Surrogate-model predictions

Crystal	Method	Remark	W_sep [J/m^2]
tetragonal VNi3(101)/tetragonal Pd4Se(100) interface	ML-predicted r²SCAN+rVV10	-	4.92
I4/mcm Nb5Ge3(101) on C2/c LaNbO4(010)	ML-predicted r²SCAN+rVV10	this method failed a lab check: work of separation	1.68